Estimated by a model fitted to DFT

We ran ML-r2SCAN+rVV10 on the monoclinic HfSe3(001)/monoclinic SrAl4O7(100) interface and found that its ideal work of separation (W_sep) is 0.3 J m⁻².
When the cubic LaPt2(111)/hexagonal HfB2(10-11) interface is calculated with ML-r2SCAN+rVV10, the ideal work of separation (W_sep) is 3 J m⁻².
We ran ML-r2SCAN+rVV10 on the TiSi2(001) [Fddd]/cubic PbF2(110) interface (remark: this method failed a lab check: work of separation) and found that its ideal work of separation (W_sep) is 1.1 J m⁻².
When the cubic MgPd(110)/trigonal SiO2(10-11) interface is calculated with ML-r2SCAN+rVV10 (remark: this method failed a lab check: work of separation), the ideal work of separation (W_sep) is 2.4 J m⁻².
When the cubic Nb3Au(100)/cubic Co(110) interface is calculated with ML-r2SCAN+rVV10, the ideal work of separation (W_sep) is 4.3 J m⁻².
We ran ML-r2SCAN+rVV10 on the tetragonal TaMoN(001)/rhombohedral B13C2(01-15) interface and found that its ideal work of separation (W_sep) is 1.8 J m⁻².
When the tetragonal TiSb2(112)/cubic Pd(111) interface is calculated with ML-r2SCAN+rVV10, the ideal work of separation (W_sep) is 3.2 J m⁻².
When the cubic Ca(110)/hexagonal K3Bi(10-10) interface is calculated with ML-r2SCAN+rVV10 (remark: this method failed a lab check: work of separation), the ideal work of separation (W_sep) is 0.6 J m⁻².